Estimates from a network trained on simulations for possibly hypothetical materials.

CaAcPH2 (Cmcm) by ML-r2SCAN + spin-orbit coupling -> r2SCAN gap with the coupling 0.83 eV
Si12Na10O2 (P21/c) by ML-r2SCAN + spin-orbit coupling -> r2SCAN gap with the coupling 1.14 eV
Li3SbS3 (C2/c) by ML-r2SCAN + spin-orbit coupling -> r2SCAN gap with the coupling 2.43 eV
orthorhombic FrGe3O12PZn3 (Pna21) by ML-r2SCAN + spin-orbit coupling -> r2SCAN gap with the coupling 3.54 eV